Learned estimates of DFT results (not simulated directly).

ML-DFT (r2SCAN) run on PdRu on amorphous Al2O3 (remark: a learned potential made the glass; this method failed a lab check) finished: effective work function = 4.74 eV
ML-DFT (r2SCAN) run on interface between V3Si and a-Al2O3 (remark: a learned potential made the glass; this method failed a lab check) finished: effective work function = 3.97 eV
ML-DFT (r2SCAN) run on interface between largely disordered BaRe and a-HfO2, with 2 O/nm² at the interface (remark: a learned potential made the glass; this method failed a lab check) finished: effective work function = 3.23 eV
ML-DFT (r2SCAN) run on interface between crystalline PdYTi2 and a-HfO2, with 7 O/nm² at the interface (remark: a learned potential made the glass; this method failed a lab check) finished: effective work function = 3.48 eV
ML-DFT (r2SCAN) run on interface between Mo3Ag and a-ZrO2 (remark: a learned potential made the glass; this method failed a lab check) finished: effective work function = 3.98 eV
ML-DFT (r2SCAN) run on crystalline Zr3NbN4 on amorphous HfO2 with 2 O/nm² between them (remark: a learned potential made the glass; this method failed a lab check) finished: effective work function = 3.96 eV
ML-DFT (r2SCAN) run on Ru3Cr on amorphous HfO2 (remark: a learned potential made the glass; this method failed a lab check) finished: effective work function = 4.25 eV
ML-DFT (r2SCAN) run on interface between crystalline HfSrC2 and a-HfO2, with 4.5 O/nm² at the interface (remark: a learned potential made the glass; this method failed a lab check) finished: effective work function = 3.43 eV
ML-DFT (r2SCAN) run on interface between WRu and a-Al2O3, with 7 O/nm² at the interface (remark: a learned potential made the glass; this method failed a lab check) finished: effective work function = 5.27 eV
ML-DFT (r2SCAN) run on crystalline NiOs on amorphous Al2O3 with 4.5 O/nm² between them (remark: a learned potential made the glass; this method failed a lab check) finished: effective work function = 5.49 eV
ML-DFT (r2SCAN) run on interface between crystalline W3Os and a-Al2O3 (remark: a learned potential made the glass; this method failed a lab check) finished: effective work function = 4.60 eV
ML-DFT (r2SCAN) run on Sr3Ir on amorphous HfO2 with 7 O/nm² between them (remark: a learned potential made the glass; this method failed a lab check) finished: effective work function = 3.42 eV
ML-DFT (r2SCAN) run on interface between largely disordered HfLu and a-ZrO2 (remark: a learned potential made the glass; this method failed a lab check) finished: effective work function = 3.52 eV
ML-DFT (r2SCAN) run on Zn3Ta on amorphous HfO2 (remark: a learned potential made the glass; this method failed a lab check) finished: effective work function = 3.79 eV
ML-DFT (r2SCAN) run on interface between crystalline Mo3Ru and a-HfO2 (remark: a learned potential made the glass; this method failed a lab check) finished: effective work function = 4.09 eV
ML-DFT (r2SCAN) run on interface between crystalline Sr3NbN4 and a-HfO2 (remark: a learned potential made the glass; this method failed a lab check) finished: effective work function = 3.65 eV
ML-DFT (r2SCAN) run on interface between crystalline Ti3Mg and a-Al2O3, with 2 O/nm² at the interface (remark: a learned potential made the glass; this method failed a lab check) finished: effective work function = 3.51 eV
ML-DFT (r2SCAN) run on crystalline HfWN2 on amorphous Al2O3 (remark: a learned potential made the glass; this method failed a lab check) finished: effective work function = 4.66 eV
ML-DFT (r2SCAN) run on interface between MnRu and a-Al2O3 (remark: a learned potential made the glass; this method failed a lab check) finished: effective work function = 4.43 eV
ML-DFT (r2SCAN) run on interface between ZrRu and a-HfO2 (remark: a learned potential made the glass; this method failed a lab check) finished: effective work function = 3.68 eV
ML-DFT (r2SCAN) run on interface between Fe3Ca and a-ZrO2, with 2 O/nm² at the interface (remark: a learned potential made the glass; this method failed a lab check) finished: effective work function = 3.59 eV
ML-DFT (r2SCAN) run on Ca3V on amorphous HfO2 with 4.5 O/nm² between them (remark: a learned potential made the glass; this method failed a lab check) finished: effective work function = 3.30 eV
ML-DFT (r2SCAN) run on interface between ZrRh and a-HfO2 (remark: a learned potential made the glass; this method failed a lab check) finished: effective work function = 3.66 eV
ML-DFT (r2SCAN) run on interface between crystalline RuW and a-ZrO2 (remark: a learned potential made the glass; this method failed a lab check) finished: effective work function = 4.14 eV